{"compound": "Cu12Al4Ge3SiS20", "space_group": "No. 1", "system": "Ni(Si) defect", "method": "ML-HSE06", "remark": "further charges may be stable", "(0/-1) level relative to the valence band maximum [eV]": 0.2}
{"compound": "TlLa(SeO3)2", "space_group": "No. 15", "system": "Al(La) defect", "method": "ML-r²SCAN with HSE06 band edges", "remark": "further charges may be stable", "(0/-1) level relative to the valence band maximum [eV]": 3.6}
{"compound": "Cu2Al2Te3S", "space_group": "No. 5", "system": "Ni(Al) defect", "method": "ML-DD-RSH-CAM", "remark": "further charges may be stable", "(0/-1) level relative to the valence band maximum [eV]": 0.4}
{"compound": "ScPaSe4", "space_group": "No. 166", "system": "V(Pa) defect", "method": "ML-r²SCAN with HSE06 band edges", "remark": "further charges may be stable", "(0/-1) level relative to the valence band maximum [eV]": 0.4}
{"compound": "LaNbO4", "space_group": "No. 88", "system": "W(Nb) defect", "method": "ML-HSE06", "remark": "further charges may be stable", "(0/-1) level relative to the valence band maximum [eV]": 5.4}
{"compound": "Ta2Mg3Te8", "space_group": "Pbam", "system": "Mg on Ta's site", "method": "ML-r²SCAN with HSE06 band edges", "remark": "further charges may be stable", "(0/-1) level relative to the valence band maximum [eV]": 0.3}
{"compound": "BaTeF6", "space_group": "No. 2", "system": "V(F) defect", "method": "ML-r²SCAN with HSE06 band edges", "remark": "further charges may be stable", "(0/-1) level relative to the valence band maximum [eV]": 3.6}
{"compound": "Au2GeSiP2", "space_group": "No. 1", "system": "Al(Si) defect", "method": "ML-r²SCAN+rVV10 with HSE06 band edges", "remark": "further charges may be stable", "(0/-1) level relative to the valence band maximum [eV]": 0.0}